Estimated by a model fitted to DFT

Formula & Theory & Remark & Work of separation [J/m²] \\
\hline
Pm-3m BaMoO3(110) on Pm-3m Sc3InN(100) & estimated r2SCAN+rVV10 & - & 2.17 \\
Al(110) [Fm$\bar{3}$m] on SiO$_{2}$(110) [I$\bar{4}$2d] & estimated r2SCAN+rVV10 & this method failed a lab check: work of separation & 1.65 \\
NbO(100) [Pm$\bar{3}$m] on CdTe(100) [F$\bar{4}$3m] & estimated r2SCAN+rVV10 & this method failed a lab check: work of separation & 1.67 \\
F-43m CuBr(110) on I41/a SrAu2O4(110) & estimated r2SCAN+rVV10 & - & 0.92 \\
Ti(0001) [P6$_{3}$/mmc] on CaNb$_{2}$O$_{6}$(100) [Pbcn] & estimated r2SCAN+rVV10 & this method failed a lab check: work of separation & 0.82 \\
MoTe$_{2}$(001) [P2$_{1}$/m] on LaGa$_{2}$(10$\bar{1}$2) [P6/mmm] & estimated r2SCAN+rVV10 & - & 1.13 \\
I41md NbP(001) on Fd-3m TiW(110) [bcc (110)] & estimated r2SCAN+rVV10 & - & 4.51 \\
Fm-3m Rh(110) on P-6m2 GaSe(0001) & estimated r2SCAN+rVV10 & this method failed a lab check: work of separation & 1.23 \\
Rh(111) [Fm$\bar{3}$m] on Nb$_{3}$Sn(110) [Pm$\bar{3}$n] & estimated r2SCAN+rVV10 & - & 5.44 \\
La$_{3}$TaO$_{7}$(100) [Cmcm] on LaAlO$_{3}$(01$\bar{1}$2) [R$\bar{3}$c] & estimated r2SCAN+rVV10 & - & 2.86 \\
Nb$_{4}$AlC$_{3}$(0001) [P6$_{3}$/mmc] on AlN(0001)A [P6$_{3}$mc] & estimated r2SCAN+rVV10 & this method failed a lab check: work of separation & 4.03 \\
AgMg(110) on a LiAlO$_{2}$(100) substrate & estimated r2SCAN+rVV10 & this method failed a lab check: a work of adhesion's change between two substrates & 0.47 \\
Nb$_{2}$GaC(0001) [P6$_{3}$/mmc] on CuSe$_{2}$(001) [Pnnm] & estimated r2SCAN+rVV10 & - & 4.02 \\
LaRhO$_{3}$(001) [Pnma] on Ba$_{2}$MgWO$_{6}$(110) [Fm$\bar{3}$m] & estimated r2SCAN+rVV10 & - & 1.11 \\
Cr(110) [Im$\bar{3}$m] on Mg(0001) [P6$_{3}$/mmc] & estimated r2SCAN+rVV10 & - & 2.6 \\
P4/nmm InBi(001) on R-3 NiTiO3(10-11) & estimated r2SCAN+rVV10 & this method failed a lab check: work of separation & 0.64 \\
PdCoO$_{2}$(0001) [R$\bar{3}$m] on NaCl(100) [Fm$\bar{3}$m] & estimated r2SCAN+rVV10 & this method failed a lab check: work of separation & 0.99 \\
Zn(0001) [P6$_{3}$/mmc] on HoHg(111) [Pm$\bar{3}$m] & estimated r2SCAN+rVV10 & - & 2.05 \\
Pm-3m PbTiO3(100) on P4/nmm LiOH(001) & estimated r2SCAN+rVV10 & - & 0.68 \\
LaZn(100) [Pm$\bar{3}$m] on Sc$_{2}$C(0001) [P$\bar{3}$m1] & estimated r2SCAN+rVV10 & - & 2.36 \\
TaAs(001) [I4$_{1}$md] on YCuS$_{2}$(100) [Pnma] & estimated r2SCAN+rVV10 & this method failed a lab check: work of separation & 1.84 \\
ZrGe(001) [Pnma] on TiH$_{2}$(101) [I4/mmm] & estimated r2SCAN+rVV10 & - & 1.92 \\
Pd$_{3}$Sn(110) [Pm$\bar{3}$m] on NbIr$_{3}$(111) [Pm$\bar{3}$m] & estimated r2SCAN+rVV10 & - & 3.81 \\
Cmcm NiB(010) on Fm-3m ScAs(100) & estimated r2SCAN+rVV10 & - & 1.55 \\